Task: estimate the ML-r2SCAN+rVV10 result for amorphous Mg91Al9 oxynitride with 62% N (remark: a learned potential made the glass).
Answer: formation energy -1.50 eV atom⁻¹

Task: estimate the ML-r²SCAN result for LaAgAl2Si (I4mm).
Answer: heat of formation -0.50 eV atom⁻¹

Task: estimate the ML-HSE06+D3 result for tetragonal ScSb3Te6 (P4, no. 75).
Answer: predicted E_gap 0.82 eV

Task: estimate the ML-GGA-PBEsol result for the trigonal VMo2N2 (10-12) surface (P-3m1, no. 164).
Answer: workfunction 4.03 eV